* CsEu3F10 (space group #225): ML-r2SCAN and HSE06 static dielectric constant 9
* FeNbO4 (space group Cmcm): ML-r2SCAN+U, with HSE06's ε∞ static dielectric constant 15